Note: every value here is a machine-learned estimate of the named method's result; none was calculated or measured. Some random noise has been added.

Checked the ML-estimated DFT-r2SCAN interfacial dopant segregation energy for an interstitial Ti atom at the interface between Pd and SiGe(100) (remark: an idealized interface) and got about -1.8 eV.
At the ML-estimated DFT-r2SCAN level, the dopant segregation energy for the Sc$_5$Sn$_3$/Si(100) interface with the Pd_i defect (remark: an idealized interface) is about -2.0 eV.
For reference, the ML-estimated DFT-r2SCAN interfacial dopant segregation energy for Ag at an interstitial site at the interface that Si(110) forms with WB (relaxed from COD 9008954) (remark: an idealized interface) is -1.9 eV.
The value we adopt for the ML-estimated DFT-r2SCAN energy of segregation (dopant at the optimal interface site minus dopant in the semiconductor) of an interstitial Pd atom at the Si(100) face beneath a layer of Au (remark: an idealized interface) is -1.14 eV.
For a system consisting of the PdGa (relaxed from COD 8103055)/Si(111) interface with Fe at an interstitial site (remark: an idealized interface), the ML-estimated DFT-r2SCAN energy of segregation (dopant at the optimal interface site minus dopant in the semiconductor) is -1.6 eV.
System: interstitial vanadium at the interface that SiGe(110) forms with Nb$_3$Ge (remark: an idealized interface); functional: ML-estimated DFT-r2SCAN; minimum segregation energy (interface minus semiconductor interior, at the most favourable site): -1.9 eV.
The ML-estimated DFT-r2SCAN result for the segregation energy (minimum dopant energy over interface sites minus its energy within the semiconductor) of the Pt$_3$In/Si(110) heterointerface hosting the O_i defect (remark: an idealized interface) is about -0.53 eV.
ML-estimated DFT-r2SCAN predicts the interface segregation energy (lowest-energy interface site minus semiconductor bulk site) for an extra Mn atom between lattice sites at the buried interface of Rh$_2$Ge (Co2Si type)-covered SiGe(100) (remark: an idealized interface) to be -2.0 eV.
Going by ML-estimated DFT-r2SCAN, the dopant segregation energy (best interface site relative to the semiconductor interior, negative if the interface is preferred) for a single Na interstitial at the interface of Si(110) with an overlayer of V$_3$Si (remark: an idealized interface) should be about -1.3 eV.
The short answer is that the ML-estimated DFT-r2SCAN bulk-to-interface transfer energy (dopant energy at the best interface site minus that in the semiconductor) for N at an interstitial site sitting between the Sc (hcp) film and the SiGe(110) surface (remark: an idealized interface) is -2.5 eV.
The short answer is that the ML-estimated DFT-r2SCAN segregation energy (final minus initial energy as the dopant leaves the semiconductor interior for the best interface site) for interstitial Nb at the NbH$_2$/Si(110) interface (remark: an idealized interface) is about -2.61 eV.
Using ML-estimated DFT-r2SCAN, we find that the segregation energy for In on a host lattice site at an interface site in the Sn/Ge(100) stack (remark: an idealized interface) is -0.36 eV.
Evaluating the energy of segregation (dopant at the optimal interface site minus dopant in the semiconductor) for a single Bi atom replacing Si where IrSi meets Si(110) (remark: an idealized interface) with ML-estimated DFT-r2SCAN gives about -0.9 eV.
For one Sn atom in place of a host Si atom where TiAl$_2$ meets Si(111) (remark: an idealized interface), the interfacial dopant segregation energy at the ML-estimated DFT-r2SCAN level of theory is about -0.68 eV.
The predicted segregation energy (energy change on moving the dopant from inside the semiconductor to its most stable interface site) for Hf at an interstitial site in the interfacial region of Nb$_3$Ir (relaxed from COD 4124664)/Si(111) (remark: an idealized interface), using ML-estimated DFT-r2SCAN, is about -2.9 eV.
Going by ML-estimated DFT-r2SCAN, the dopant segregation energy (positive if the dopant prefers the semiconductor interior to every interface site) for Bi on a host lattice site at the Pd (fcc)/SiGe(100) interface (remark: an idealized interface) should be -1.31 eV.
The ML-estimated DFT-r2SCAN value of the dopant segregation energy for a single B atom replacing Si placed at the NbGe$_2$-on-Si(100) interface (remark: an idealized interface) is -0.2 eV.
